Estimates from a network trained on simulations for materials that may not exist (not simulated directly)

## AuAsO4 (Cc), interstitial As, in the growth that favours it most
ML-r²SCAN with HSE06 band edges results
remark: further charges may be stable
defect formation energy at mid-gap: 3.8 eV

## melt-quenched amorphous Si0.53Mg0.47O1.27N0.173
ML-DFT-r2SCAN results
remark: a learned potential made the glass
energy of formation: -2.7 eV atom⁻¹

## bismuth selenide (Bi10Se3) (R-3m, rhombohedral)
ML-DFT-r2SCAN results
formation energy: -0.2 eV atom⁻¹

## hexagonal Zr(0001)/stannite-type Cu2CdGeTe4(110) junction, fit 2
ML-r²SCAN+rVV10 results
remark: this method failed a lab check
separation work: 2.5 J m⁻²

## ZrH/Ge(111) interface
ML-r²SCAN with HSE06 band edges results
remark: this method failed a lab check
Schottky barrier height for electrons: 0.5 eV

## calcium palladium gallium germanide (CaPd2GaGe) (P4/nmm, tetragonal)
ML-DFT-r2SCAN results
bulk modulus B_0: 99 GPa

## SrGeOF4 (Pbcm, orthorhombic)
ML-DFT-r2SCAN results
electron effective mass m*: 0.6 m0

## RbSbS2 (C2/c)
ML-r²SCAN+rVV10 results
remark: without LO-TO splitting
highest phonon wavenumber at q = 0 (without LO–TO splitting): 342 cm⁻¹

## Ca9Sr8Si10O37 (P1, triclinic)
ML-DFT-r2SCAN results
formation energy: -3.3 eV atom⁻¹

## Rb2CaO2 (Pbcn), Ca and Rb on each other's sites, charge: 0
ML-DFT-r2SCAN results
swap energy ΔE_swap for two nearby atoms: 1.1 eV

## melt-quenched amorphous GeO1.128N0.581
ML-DFT-r2SCAN results
remark: a learned potential made the glass
estimated band gap including tail states: 2.5 eV

## Ni3As2Se2O6 (C2, monoclinic)
ML-r²SCAN+U results
average linear thermal expansion coefficient at 300 K: 9 ×10⁻⁶ K⁻¹

## cubic ZnSe(100)/orthorhombic LaBO3(101) interface
ML-r²SCAN+rVV10 with HSE06 band edges results
valence band offset of ZnSe with respect to LaBO3: 2.7 eV

## WPt2 (Immm)
ML-DFT (LDA) results
shear modulus: 161 GPa

## CaHf2O5 (Cmcm)
ML-DFT-r2SCAN results
ε_inf: 3.6

## tungsten nitride (W3N) (R-3m, rhombohedral), (0001) slab
ML-DFT-r2SCAN results
work function Φ: 5.6 eV

## Sn4Sb2P (R-3m), neutral Sn vacancy, Sn-rich
ML-r²SCAN+rVV10 results
defect formation energy: 0.6 eV

## NbSm4Sb3O16 (Cm, monoclinic)
ML-DFT-r2SCAN results
remark: 4f levels left out
estimated band-gap energy: 3.2 eV

## Ba4Re6O19 (I23), (100) surface
ML-DFT-r2SCAN results
work function Φ: 3.7 eV

## CaSb3O6 (R-3, rhombohedral), neutral vacancy on the antimony sublattice, Sb-rich
ML-r²SCAN+U results
defect formation energy: 1.1 eV

## film of a-B0.8Ti0.2O1.16N0.29 on GaN
ML-r²SCAN with hybrid band edges results
remark: a learned potential made the glass; this method failed a lab check
conduction band offset of B0.8Ti0.2O1.16N0.29 with respect to GaN: 2.2 eV

## orthorhombic SrSi6N8(010) with a D8m W5Si3(100) overlayer
ML-r²SCAN+rVV10 with HSE06 band edges results
remark: this method failed a lab check
Schottky barrier height for electrons: 2.2 eV

## In in the Pt matrix (T = 650 K)
ML-DFT-r2SCAN results
grain-boundary segregation free energy ΔG_seg: -0.2 eV

## Pt3Pd2As3 (I4/mmm), (112) surface
ML-DFT-r2SCAN results
work function Φ: 4.9 eV